{"formula": "a-Hf23.1Si7.1Al3.7O66", "xc": "ML-r2SCAN+rVV10", "remark": "a learned potential made the glass", "density [g/cm³]": 7.36}